formula & space group & method & remark & result \\
\hline
LiAlSe2 & Pna21 & ML-r2SCAN & - & effective hole mass 1.4 m₀ \\
BaLa$_{2}$SiS$_{6}$ & P1 & ML-r2SCAN & - & predicted energy gap 2.7 eV \\
K$_{6}$Pb$_{2}$ZrO$_{2}$F$_{10}$ & I4/mmm & ML-PBEsol+U & without LO-TO splitting & top zone-centre optical mode 579 cm-1 \\
Nb$_{2}$Se$_{2}$S & P2$_{1}$/m & ML-r2SCAN & - & incompressibility 78 GPa \\
non-crystalline Te$_{0.51}$S$_{0.37}$Si$_{0.12}$ & - & ML-r2SCAN with HSE06's shift & a learned potential made the glass; this method failed a lab check & predicted Tauc band gap 0.7 eV \\
TiSi$_{2}$ (010) (Fddd)/orthorhombic Ca$_{2}$Si (001) interface & - & ML-r2SCAN+rVV10 with HSE06 band edges & this method failed a lab check & φ$_{Bn}$ 0.4 eV \\
Y$_{3}$Zn$_{2}$Pt$_{3}$ & Immm & ML-r2SCAN & - & shear modulus G 34 GPa \\
non-crystalline Si$_{0.71}$Y$_{0.15}$La$_{0.08}$Ti$_{0.06}$O$_{1.88}$ & - & an ML model of a learned potential & - & mass density 3.0 g/cm³ \\
Zr$_{3}$Sn–a-Al$_{2}$O$_{3}$ interface & - & ML-r2SCAN & a learned potential made the glass & work of separation with slabs frozen at the interface geometry 1.9 J m⁻² \\
YIn on SiGe (100) & - & ML-r2SCAN & - & interface energy E$_{int}$ -0.3 J m⁻² \\
Sc$_{2}$MgTiC & P4/mmm & ML-r2SCAN & - & ħω_p 1.8 eV \\
Ca2MgMoO6 & Pmc21 & ML-r2SCAN & - & formation energy per atom -2.9 eV/atom \\